Rough figures, taken from calculations and perturbed at random.

Next is the SnSb₂Te₄/Bi₂Te₂S vdW heterojunction (remark: unreliable, as it has next to no gap; this method failed a lab check: barrier for holes), where approximate r²SCAN+rVV10 with HSE06 band edges puts the band offset VBM(Bi₂Te₂S) − VBM(SnSb₂Te₄) at about -0.96 eV.
Result for interfacial Li_i in Si₀.₇₅Ge₀.₂₅/Si(110) (0.6×10¹⁴/cm²) (remark: the alloy is an ordered stand-in), approximate DFT (r2SCAN) level, solute segregation energy ΔE_seg referenced to a bulk-like site in Si: about -0.03 eV.
Evaluating the band offset VBM(β-Al₀.₅Ga₁.₅O₃) − VBM(β-Al₁.₂₅Ga₀.₇₅O₃) for β-Al0.5Ga1.5O3/β-Al1.25Ga0.75O3 on β-Al1.25Ga0.75O3(001) (remark: this method failed a lab check: barrier for holes) with approximate dielectric-dependent hybrid + SOC gives 0.08 eV.
At the approximate r²SCAN+rVV10 level, the unrelaxed interfacial cleavage energy for a Co(0001) contact to 1L-α-In₂Se₃ (octahedral In down) (remark: the sheet didn't stay whole) is 2.3 J m⁻².
If you need the complex binding energy for neutral defects (positive means attraction) for Al on Sc's site next to a vacancy of Sc in cubic Sc2O3 (Ia-3), approximate hybrid DFT (HSE06) gives 0.8 eV.
If approximate hybrid DFT (HSE06) is used for N on Si's site next to interstitial N in diamond cubic Si (Fd-3m), the resulting complex binding energy for Fermi level at the valence band maximum (positive means attraction) is 1.63 eV.
Result for As on Si's site next to As on Si's site in diamond cubic Si (Fd-3m), approximate hybrid DFT (HSE06) level, complex binding energy for neutral defects (positive means attraction): about 0.55 eV.
Estimated energy to transfer the dopant from the In₀.₅Ga₀.₅As interior to the interface for a substitutional Sc impurity (Ga or In site) at the In₀.₅Ga₀.₅As/InP(001) interface (0.72×10¹⁴/cm²) (approximate DFT (r2SCAN)): about -0.20 eV.
In the approximate hybrid DFT (HSE06) description of Be replacing Ge or Si at the interface between Si₀.₅Ge₀.₅ and the Si(110) substrate (1.19×10¹⁴/cm²) (remark: the alloy is an ordered stand-in), the solute segregation energy ΔE_seg referenced to a bulk-like site in Si is about -0.69 eV.
For the Hg₀.₅₆₂₅Cd₀.₃₇₅Mg₀.₀₆₂₅S–Zn₀.₆₈₇₅Mg₀.₃₁₂₅S₀.₈₇₅Se₀.₁₂₅ heterointerface, (001) orientation, at the in-plane lattice constant of GaAs, the approximate HSE06 + SOC band offset VBM(Hg₀.₅₆₂₅Cd₀.₃₇₅Mg₀.₀₆₂₅S) − VBM(Zn₀.₆₈₇₅Mg₀.₃₁₂₅S₀.₈₇₅Se₀.₁₂₅) is about 0.49 eV.
In the case of In for Si in the film (site 10, with 4 Ti and 3 Si as neighbours) at a contact of amorphous Ti0.50Si0.50 on Si, wide sample 10, the change in electron barrier height (ΔΦB,n) from approximate r²SCAN (VASP, relaxed) is about 0.0 eV.
In approximate r²SCAN+rVV10, the W_sep associated with V₂B₃(010) on top of Sr₃SiO₅(101) (remark: this method failed a lab check: work of separation) is 2.12 J m⁻².
Property: E_mig within the (0 0 1) plane; system: interstitial silver (Agᵢ) diffusion in hexagonal MoS₂ (molybdenum disulphide) (P6₃/mmc, bulk 2H, singly positive); approximate DFT (r2SCAN) value: 0.62 eV.
The entry for the carbon–lanthanum complex (C_{O}–La_{Zr}) in monoclinic HfZrO₄ (HZO) (Pc, modeled as an ordered alloy) records the approximate hybrid DFT (HSE06) acceptor level (−/0) below Ec as about 2.44 eV.
This section concerns the In2Se3-tet/ZrS₃ vdW heterojunction, whose band offset CBM(In₂Se₃-tet) − CBM(ZrS₃) in approximate r²SCAN+rVV10 with HSE06 band edges is about 0.24 eV.
If you need the solute segregation energy ΔE_seg referenced to a bulk-like site in Si for Te in place of Ge or Si at the interface of Si0.5Ge0.5 on Si(001) (1.69×10¹⁴ per cm²) (remark: the alloy is an ordered stand-in), approximate DFT (r2SCAN) gives -0.06 eV.
